# Machine-learning estimates for possibly hypothetical materials (not calculations)

When triclinic InBrCl<sub>2</sub> (space group P-1, no. 2) is calculated with ML-r2SCAN+rVV10, the effective mass of electrons is 0.58 m_0.
When triclinic C<sub>10</sub>H<sub>9</sub>AgCl<sub>3</sub>N<sub>3</sub>O<sub>3</sub>S (space group P-1, no. 2) is calculated with ML-r2SCAN+rVV10, the effective mass of electrons is 5.8 m_0.
We ran ML-r2SCAN+rVV10 on monoclinic Ga<sub>3</sub>AlCs<sub>12</sub>Se<sub>12</sub> (space group C2/m, no. 12) and found that its effective mass of electrons is 0.44 m_0.
When N17H18O4S (space group P21) is calculated with ML-r2SCAN+rVV10, the effective mass of electrons is 20.6 m_0.
When monoclinic Li<sub>3</sub>GeS<sub>2</sub> (space group P2/m, no. 10) is calculated with ML-r2SCAN meta-GGA, the effective mass of electrons is 0.37 m_0.
We ran ML-r2SCAN meta-GGA on orthorhombic V<sub>2</sub>Bi<sub>2</sub>BaO<sub>9</sub> (space group Cmc2<sub>1</sub>, no. 36) and found that its effective mass of electrons is 2.13 m_0.
We ran ML-r2SCAN+rVV10 on tetragonal C<sub>15</sub>H<sub>18</sub>N<sub>2</sub>O<sub>5</sub> (space group I4/m, no. 87) and found that its effective mass of electrons is 7.5 m_0.
When rhombohedral Hf<sub>3</sub>Pb<sub>4</sub>TeO<sub>13</sub> (space group R3m, no. 160) is calculated with ML-r2SCAN meta-GGA, the effective mass of electrons is 0.40 m_0.
When monoclinic AgSbBr<sub>4</sub> (space group C2/c, no. 15) is calculated with ML-r2SCAN+rVV10, the effective mass of electrons is 1.12 m_0.
When monoclinic Ag<sub>3</sub>Tl<sub>2</sub>Ra<sub>3</sub>Rb<sub>4</sub>KBr<sub>16</sub> (space group P2<sub>1</sub>/m, no. 11) is calculated with ML-r2SCAN+rVV10, the effective mass of electrons is 0.74 m_0.
When triclinic V<sub>2</sub>O<sub>5</sub>·H<sub>2</sub>O (space group P1, no. 1) is calculated with ML-r2SCAN meta-GGA, the effective mass of electrons is 2.72 m_0.
We ran ML-r2SCAN+rVV10 on orthorhombic Sm<sub>2</sub>K<sub>3</sub>As<sub>5</sub> (space group Pca2<sub>1</sub>, no. 29) and found that its effective mass of electrons is 0.59 m_0.